# Output of a DFT surrogate (not calculations)

compound & symmetry & theory & imaginary part of the dielectric constant due to interband transitions at 1.25 eV \\
\hline
monoclinic La$_4$Sb$_2$AsN$_2$ & C2/m & ML-r²SCAN+rVV10 & 3.57 \\
ScCo4Mo & F-43m & ML-r2SCAN & 46.3 \\
monoclinic La$_3$AgNb$_3$ & C2/m & ML-r2SCAN & 39.8 \\
hexagonal Zr$_2$WSi$_6$ & P6/mmm & ML-r2SCAN & 24.3 \\
orthorhombic VSn$_2$ & Cmcm & ML-r2SCAN & 29.2 \\
monoclinic InHf$_2$Te$_4$ & P2/m & ML-r²SCAN+rVV10 & 7.4 \\
rhombohedral Ti$_3$Tc$_{23}$Si$_3$ & R3m & ML-r2SCAN & 54.1 \\
monoclinic La$_3$Sc$_6$Ga$_4$Si$_8$Ir$_6$ & C2/m & ML-r2SCAN & 20.4 \\
orthorhombic Mg$_2$MnGe$_6$ & C222 & ML-r2SCAN & 42.0 \\
monoclinic LaRh$_2$Ga$_2$ & C2/m & ML-r2SCAN & 27.0 \\
orthorhombic Ni$_3$W$_2$Mo$_3$ & Immm & ML-r2SCAN & 49.2 \\
monoclinic Ag$_2$HfS$_2$ & P2$_1$/m & ML-r2SCAN & 7.5 \\